We used a machine-learned model to estimate what the named method would give for every value below; these are not calculations or measurements. Some random noise has been added.

For reference, the surrogate r²SCAN interface segregation energy (lowest-energy interface site minus semiconductor bulk site) for indium at a site normally held by Ge at the interface that Ge(110) forms with GdSi (remark: an idealized interface) is about -1.3 eV.
For the segregation energy (negative when the best interface site is more stable than a site inside the semiconductor) for germanium substituting for Si at the interface of Si(001) with an overlayer of Ti (remark: an idealized interface), the surrogate r²SCAN value is about -0.18 eV.
For selenium occupying one Si site placed at the Sb-on-Si(110) interface (remark: an idealized interface), surrogate r²SCAN gives the segregation energy per dopant atom as -1.6 eV.
Density functional theory with surrogate r²SCAN puts the interface segregation energy (referenced to the dopant inside the semiconductor, negative if the best interface site attracts it) for an extra lithium atom between lattice sites at the boundary between SiGe(001) and a film of Al (remark: an idealized interface) at about -0.76 eV.
